Machine-learned estimates follow: all values approximate what the named method would give, and none is a calculation or measurement. Some random noise has been added.

The entry for the interface between W(110) and MgO(001) containing 3.4e14 atoms/cm² of carbon (remark: this method failed a lab check: a work of adhesion's change between two substrates) records the ML-r2SCAN+rVV10 relaxed separation work (lower of the values for leaving the impurity on the film or on the substrate) as about 0.84 J/m².
Turning to Pd(001) deposited over fluorine at an areal density of 2.8 nm^-2 on bixbyite-structured In2O3(110) (remark: not checked against measurements), the ML-DFT (r2SCAN) relaxed work of separation (impurity left on the energetically preferred surface) amounts to about 1.0 J/m².
For the Zn(0001)/LaScO3(100) stack with boron at a coverage of 0.45 ML between the layers (remark: this method failed a lab check: a work of adhesion's change between two substrates), the work of separation at the ML-r2SCAN+rVV10 level of theory is about 0.9 J/m².
ML-DFT (r2SCAN) predicts the work of separation (relaxed separated slabs minus the joined interface, per unit area, with the impurity on its preferred side) for an overlayer of Ag(111) on IrO2(100) with boron at 1/3 monolayer coverage at the buried interface (remark: not checked against measurements) to be 0.0 J/m².
If you need the relaxed separation work (lower of the values for leaving the impurity on the film or on the substrate) for Ni(111) on BaF2(111) with carbon impurities at 1.2e15 cm⁻² between them (remark: not checked against measurements), ML-DFT (r2SCAN) gives about 0.32 J/m².
For an interface holding a sheet density of 6.5e14 carbon atoms per cm² between Sn(100) and 4H-structured SiC(11-20) (remark: this method failed its lab check), we find the ML-r2SCAN+rVV10 separation energy per unit area (after relaxation, impurity kept on the side that minimizes the energy) to be 1.8 J/m².
When the Sn(100)/PtSi(210) stack with 2.8e14 atoms/cm² of carbon between the layers (remark: this method has passed no lab check, and failed one on pairs that react) is treated with ML-r2SCAN+rVV10, the impurity-modified work of separation is about 1.8 J/m².
The ML-r2SCAN+rVV10 relaxed film-substrate work of separation for a film of NiAl(110) on Y-terminated YB2(11-21) with a sheet density of 9.1e14 zirconium atoms per cm² at the interface (remark: this method has passed no lab check, and failed one on pairs that react) is 3.0 J/m².
System: Sc(0001) on B-terminated ZrB2(0001) with 11.5 atoms/nm² of hydrogen where the two meet (remark: this method has passed no lab check, and failed one on pairs that react); functional: ML-r2SCAN+rVV10; relaxed work of separation: 6.9 J/m².
For a system consisting of a layer of Tl(0001) on a substrate of TaC(001) with 3.0 atoms/nm² of nitrogen sandwiched between them (remark: this method has passed no lab check, and failed one on pairs that react), the ML-r2SCAN+rVV10 film-substrate work of separation (including relaxation, with the impurity remaining on the surface where it is more stable) is 1.0 J/m².
Method: ML-DFT (r2SCAN); property: relaxed work of separation (cost per unit area of detaching the film, with the impurity on the more favourable face); structure: an overlayer of Sn(100) on Li2O(111) with oxygen at 12.8 atoms per nm² at the buried interface (remark: not checked against measurements); value: about 0.0 J/m².
Estimated film-substrate work of separation (including relaxation, with the impurity remaining on the surface where it is more stable) for Pd2Si(11-21) covered first with hydrogen at 5.6 atoms per nm² and then with Ag(111) (remark: this method has passed no lab check, and failed one on pairs that react) (ML-r2SCAN+rVV10): about 2.0 J/m².
ML-r2SCAN+rVV10 work of adhesion (energy per area to part the interface into relaxed surfaces, leaving the impurity where the energy is lower) for Ag(001) in contact with Sr-terminated SrHfO3(010) across an interface containing 7.5 silicon atoms per square nanometre (remark: this method failed a lab check: a work of adhesion's change between two substrates): 1.29 J/m².
Going by ML-DFT (r2SCAN), the work of separation for the Pb(111)/AlF3(01-12) interface after the addition of an amount of hydrogen equivalent to 1/3 ML (remark: not checked against measurements) should be 0.37 J/m².
ML-DFT (r2SCAN) | an interface holding 12.8 atoms/nm² of oxygen between Au(111) and BeO(11-20) (remark: not checked against measurements) | relaxed work of separation (cost per unit area of detaching the film, with the impurity on the more favourable face) | about 0.2 J/m²
Our ML-r2SCAN+rVV10 estimate of the work of separation (relaxed separated slabs minus the joined interface, per unit area, with the impurity on its preferred side) for VB(101) covered first with chromium at 1 monolayer coverage and then with La(111) (remark: this method has passed no lab check, and failed one on pairs that react) is 3.2 J/m².
